Machine-learning estimates for possibly hypothetical materials:

When orthorhombic Rb2SrGa2PdF12 (space group Amm2, orthorhombic) (at a temperature of 300 K) is calculated with ML-r2SCAN, the lattice thermal conductivity κl in the absence of isotopic disorder is 0.9 W/(m K).
When a TaN (100) contact to single-layer ZrS3 is calculated with ML-r²SCAN+rVV10 with HSE06 band edges (remark: this method failed a lab check), the n-type Schottky barrier is 0.1 eV.
We ran ML-r2SCAN on Ta-doped Ru at 400 K and found that its Gibbs energy of GB segregation is -0.3 eV.
We ran ML-r2SCAN on non-crystalline Al0.52Mg0.33Sr0.15O1.26 (remark: a learned potential made the glass) and found that its E_form is -3.1 eV per atom.
When NiAl (110) (Pm-3m) on a BaMg2Bi2 (0001) (P-3m1) substrate is calculated with ML-r²SCAN+rVV10 with HSE06 band edges (remark: this method failed a lab check), the n-type Schottky barrier is 0.4 eV.
We ran ML-r²SCAN+rVV10 on non-crystalline B14H14O4Si68 (mass density 2.380 g cm⁻³) (remark: a learned potential made the glass) and found that its E_form is 0.1 eV per atom.
We ran ML-DD-r²SCANH with spin-orbit coupling on monoclinic Ba2SiS4 (space group P2_1/c, monoclinic) and found that its predicted band-gap energy is 4.8 eV.
When the (111) surface of KGeB6 (space group Cmce) is calculated with ML-r2SCAN, the surface energy per unit area is 1.7 J m⁻².
When non-crystalline P0.33Sn0.3Mg0.22Si0.15O1.945 is calculated with ML-r²SCAN+rVV10 (remark: a learned potential made the glass), the E_form is -2.4 eV per atom.
When the GaAs/In0.4375Al0.5625As0.8125Sb0.1875 interface, pseudomorphic on GaAs(001) is calculated with ML-HSE06+SOC (remark: this method failed a lab check), the valence band lineup (GaAs measured from In0.4375Al0.5625As0.8125Sb0.1875) is -0.2 eV.
We ran ML-HSE06+SOC on Al0.9375Ga0.0625P/Al0.0625Ga0.9375As0.6875P0.3125 on Ge(110) (remark: this method failed a lab check) and found that its valence band lineup (Al0.9375Ga0.0625P measured from Al0.0625Ga0.9375As0.6875P0.3125) is -0.8 eV.
When Fm-3m Pd(111) on P63/mmc MoS2(0001) is calculated with ML-r²SCAN+rVV10 with HSE06 band edges (remark: this method failed a lab check), the n-type Schottky barrier is 0.8 eV.
We ran ML-HSE06+SOC on the AlAsSb (6.25% Sb)/CdSe interface, pseudomorphic on Zn0.0625Cd0.9375Se(110) (remark: this method failed a lab check) and found that its valence band lineup (AlAs0.9375Sb0.0625 measured from CdSe) is 0.7 eV.
When amorphous Si54Y40La6 oxide is calculated with ML-HSE06 (remark: a learned potential made the glass), the predicted E_gap (incl. tail states) is 5.8 eV.
We ran ML-r²SCAN+rVV10 on an Ir (001)/PtCoO2 (11−20) (delafossite structure) stack (remark: this method failed a lab check) and found that its interfacial work of separation is 3.1 J m⁻².
We ran ML-r²SCAN+rVV10 on amorphous Hf44Ca32Y24 oxide (remark: a learned potential made the glass) and found that its density is 6.5 g/cm^3.